Estimated by a model fitted to DFT

With ML-HSE, we obtain for Be on Y's site next to N on O's site in cubic Y2O3 [Ia-3] a binding energy (positive if they attract) (Be_Y(-1) + N_O(+4) → Be_Y–N_O(+3)) of 3.41 eV.

With surrogate HSE, we obtain for Lu on Hf's site next to Si on Hf's site in HfO2 [Pca21] a binding energy (positive if they attract) (between neutral defects) of 0.79 eV.

With surrogate HSE, we obtain for the tellurium-iron pair (Te_O–Fe_i) in c-In2O3 a binding energy (positive if they attract) (Te_O(+4) + Fe_i(+2) → Te_O–Fe_i(+6)) of -1.74 eV.

With estimated HSE, we obtain for the beryllium-nitrogen pair (Be_La–N_O) in hexagonal La2O3 [P-3m1] a binding energy (positive if they attract) (Be_La(-1) + N_O(+3) → Be_La–N_O(+2)) of 2.04 eV.